Estimates, from a fitted model

ML-estimated characteristic Debye temperature [K]
Ag₅Te₃: 153
CuIr2Te3.69S0.31: 161
BPRuS: 511
Ti₂Mn₉B₆O₂₂: 528
ErGeRu: 295
ZnGeSb₂: 259
Li₂Cd₂Ge₂Ca: 278
LuB₄Os₄: 385
Ce₃(B₃Os₄)₂: 316
Pr₂Ni₁.₈₇₂₁Co₀.₀₅₇₉B: 243
InGa3.84Al0.16Sb5: 252
Mn₂.₁₅Ir₄.₇Au₀.₃B₂: 300
Be₀.₄Co₀.₆Sb₂: 319
CoSn₀.₈₅Ge₀.₁₅F₆: 328
ErBiPd₂: 177
Mo₃.₄Rh₀.₆Ga₂₀Se (#87): 289
NdBr: 191
NbTeS (P63/mmc): 206
LaMn3Sn: 274
RbPd₂Se₂: 159
Dy4Pt3Te16: 176
Ti0.2Pd0.8Te2: 210
Bi1.92Sb0.08Rh3.5S2 (C2/m): 199
Ti₀.₈₄Zr₀.₁₆: 350